Estimates, from a fitted model

For each compound: ML-estimated band gap [electron-volts]; ML-estimated volume per atom V₀ [Å^3]
SrTiB2O1.5S4.5 1.7 18.51
Rb$_{2}$SnBr$_{4.7}$Cl$_{1.3}$ 3.1 33.0
Ru$_{0.8}$In$_{0.2}$S$_{1.97}$ 0.78 16.90
In0.84Te0.85Se0.15 0.60 31.5
CsSi2N3 4.8 13.63
AgHf$_{2}$NaSe$_{5}$ 1.5 24.1
Ba$_{3}$Sn$_{2}$(SiO$_{4}$)$_{3}$ 4.7 14.76
Al0.16Ga3.84Sb2O9 3.4 12.92